Estimates for ideal, clean interfaces

formula  functional  remark  result
ScAlN2(010) [Pmc21] [wurtzite (10-10)] with a CuTe(001) [Pmmn] overlayer  surrogate r2SCAN+rVV10  this method failed a lab check: work of separation  work per unit area to separate the interface into two free surfaces 0.74 J/m²
Ca3SnO(110) [Pm-3m] with a PrCd(111) [Pm-3m] overlayer  surrogate r2SCAN+rVV10  this method failed a lab check: work of separation  work per unit area to separate the interface into two free surfaces 1.39 J/m²
TiSi2(001) [Fddd] with a CuAl2(110) [I4/mcm] overlayer  surrogate r2SCAN+rVV10  -  work per unit area to separate the interface into two free surfaces 3.02 J/m²
ZnO(10-10) [P63mc] with an InPO4(010) [Cmcm] overlayer  surrogate r2SCAN+rVV10  -  work per unit area to separate the interface into two free surfaces 1.52 J/m²
Fm-3m Au(100) on Fm-3m LiI(110)  surrogate r2SCAN+rVV10  this method failed a lab check: work of separation  work per unit area to separate the interface into two free surfaces 0.62 J/m²
KPrS2(10-14) [R-3m] with an Al(111) [Fm-3m] overlayer  surrogate r2SCAN+rVV10  this method failed a lab check: work of separation  work per unit area to separate the interface into two free surfaces 0.56 J/m²
TbMg(100) [Pm-3m] with a SrSn2As2(0001) [R-3m] overlayer  surrogate r2SCAN+rVV10  -  work per unit area to separate the interface into two free surfaces 1.87 J/m²
CsPbBr3(010) [Pnma] with a PbTiO3(100) [P4mm] overlayer  surrogate r2SCAN+rVV10  -  work per unit area to separate the interface into two free surfaces 0.99 J/m²
Zr(0001) deposited on TiO2(001) (brookite type)  surrogate r2SCAN+rVV10  this method failed a lab check: a work of adhesion's change between two substrates  reversible work per unit area to separate the interface into two free surfaces 2.8 J/m²
Ti(0001) deposited on C40-structured VSi2(11−21)  surrogate r2SCAN+rVV10  this method has passed no lab check, and failed one on pairs that react  reversible work per unit area to separate the interface into two free surfaces 4.54 J/m²
P42/n Nb3Si(100) on C2/m Ni3Sn4(100)  surrogate r2SCAN+rVV10  -  work per unit area to separate the interface into two free surfaces 3.63 J/m²
Bi2Ru2O7(100) [Fd-3m] with a TaC(100) [Fm-3m] overlayer  surrogate r2SCAN+rVV10  -  work per unit area to separate the interface into two free surfaces 1.94 J/m²
YCuS2(100) [Pnma] with a Pr2O2S(01-11) [P-3m1] overlayer  surrogate r2SCAN+rVV10  -  work per unit area to separate the interface into two free surfaces 0.76 J/m²
Si(110) [Fd-3m] with an YMg(110) [Pm-3m] overlayer  surrogate r2SCAN+rVV10  this method failed a lab check: work of separation  work per unit area to separate the interface into two free surfaces 3.1 J/m²
ZnP2(001) [P43212] with a Ta3B2(100) [P4/mbm] overlayer  surrogate r2SCAN+rVV10  this method failed a lab check: work of separation  work per unit area to separate the interface into two free surfaces 2.46 J/m²
CuPd(110) deposited on Ti-terminated 211 MAX-structured Ti2AlC(0001)  surrogate r2SCAN+rVV10  this method has passed no lab check, and failed one on pairs that react  reversible work per unit area to separate the interface into two free surfaces 4.83 J/m²
Bi2GeO5(110) [Cmc21] with a ZrNi3(10-10) [P63/mmc] overlayer  surrogate r2SCAN+rVV10  this method failed a lab check: work of separation  work per unit area to separate the interface into two free surfaces 2.89 J/m²
Pt(110) [Fm-3m] with a VRh3(110) [Pm-3m] overlayer  surrogate r2SCAN+rVV10  -  work per unit area to separate the interface into two free surfaces 6.06 J/m²
Cmcm TiSi2(010) on P42/mnm MoO2(001)  surrogate r2SCAN+rVV10  -  work per unit area to separate the interface into two free surfaces 3.46 J/m²
TaB(010) [Cmcm] with an Ag(100) [Fm-3m] overlayer  surrogate r2SCAN+rVV10  -  work per unit area to separate the interface into two free surfaces 3.07 J/m²
Fm-3m PtIn2(110) on Pa-3 PdSb2(110)  surrogate r2SCAN+rVV10  -  work per unit area to separate the interface into two free surfaces 1.78 J/m²
VN(100) [Fm-3m] with a ThTe(110) [Pm-3m] overlayer  surrogate r2SCAN+rVV10  -  work per unit area to separate the interface into two free surfaces 1.77 J/m²
Ge(111) [Fd-3m] with a CsS(010) [Immm] overlayer  surrogate r2SCAN+rVV10  -  work per unit area to separate the interface into two free surfaces 0.62 J/m²
Ti(0001) deposited on berlinite-structured GaPO4(01−12)  surrogate r2SCAN+rVV10  this method failed a lab check: a work of adhesion's change between two substrates  reversible work per unit area to separate the interface into two free surfaces 2.73 J/m²